Estimates from a network trained on simulations (not simulated directly):

ML-r²SCAN predicts that Nb15CdB16 in Cmm2 has a predicted E$_{gap}$ of 0.00 eV.
ML-r2SCAN with hybrid band edges gives an a-Si$_{0.6}$Ge$_{0.4}$O$_2$/Si gate stack (remark: a learned potential made the glass; this method failed a lab check) a conduction-edge offset (Si$_{0.6}$Ge$_{0.4}$O$_2$ minus Si) of 2.04 eV.
an ML model of a dielectric-dependent hybrid + SOC gives a NaTaO$_3$/SrSn$_x$Ti$_{1-x}$O$_3$ (x = 0.75) heterostructure on a (001) La$_{0.5}$Bi$_{0.5}$ScO$_3$ substrate (remark: this method failed a lab check) a barrier height for holes going from NaTaO$_3$ to SrSn$_{0.75}$Ti$_{0.25}$O$_3$ of 0.30 eV.
ML-r2SCAN+U gives LuCrO2 in P2/c (remark: without LO-TO splitting) a maximum zone-center phonon frequency (no LO-TO splitting) of 614 cm⁻¹.
ML-r2SCAN+rVV10 with HSE06 band edges gives rock salt-type LiF(110) with a Cu$_3$Au(111) overlayer a φ$_{Bn}$ of 6.16 eV.
ML-r²SCAN predicts that Mg11B18C2 in R-3m has a compression modulus of 137 GPa.
ML-r2SCAN, without spin-orbit coupling, averaged at 300 K, over all directions predicts that BaLi$_6$Ce$_3$Mg$_2$Se$_{12}$ in C2/c, #15 has a direction-averaged hole mass of 1.94 m₀.
ML-r²SCAN gives Ho3Zn9Ge3Si2 in P-62m a ρ(300 K) of 41.9 uOhm cm.
an ML model of a dielectric-dependent hybrid + SOC gives a NaNb$_x$Sb$_{1-x}$O$_3$ (x = 0.75)/Ba$_{0.5}$Pb$_{0.5}$Hf$_{0.75}$Ge$_{0.25}$O$_3$ heterostructure on a (001) BaZrTe$_3$ substrate (remark: this method failed a lab check) a barrier height for electrons going from NaNb$_{0.75}$Sb$_{0.25}$O$_3$ to Ba$_{0.5}$Pb$_{0.5}$Hf$_{0.75}$Ge$_{0.25}$O$_3$ of 1.66 eV.
ML-RPBE gives the (0001) surface of W3AlC2 in P63/mmc an E$_{ads}$(H) from RPBE of -0.68 eV.
ML-r²SCAN gives BaIr$_2$C$_2$ in I4/mmm, #139 (remark: without LO-TO splitting) a maximum zone-center phonon frequency (no LO-TO splitting) of 795 cm⁻¹.
ML-r2SCAN+rVV10 predicts that MgI$_2$·2H$_2$O in C2/m, #12 has a conduction-band effective mass of 0.33 m₀.
an ML model of a dielectric-dependent hybrid + SOC gives a Ca$_{0.5}$Pb$_{0.5}$Zr$_{0.75}$Sn$_{0.25}$O$_3$/Ba$_x$Sr$_{1-x}$ZrO$_3$ (x = 0.5) heterostructure on a (001) SrHfO$_3$ substrate (remark: this method failed a lab check) a barrier height for electrons going from Ca$_{0.5}$Pb$_{0.5}$Zr$_{0.75}$Sn$_{0.25}$O$_3$ to Ba$_{0.5}$Sr$_{0.5}$ZrO$_3$ of -0.21 eV.
ML-r²SCAN predicts that V3Fe2 in P4/mmm has an ω$_p$ of 4.19 eV.
ML-r²SCAN predicts that the (10$\bar{1}$4) surface plane of MgIr$_3$(SO$_4$)$_6$ in R3, #146 has a surface energy σ of 0.76 J m⁻².
ML-r2SCAN+rVV10 gives amorphous Si-Li-Al-O (cation ratio Si:Li:Al = 67:18:15) (remark: a learned potential made the glass) a mass density of 2.32 g/cm3.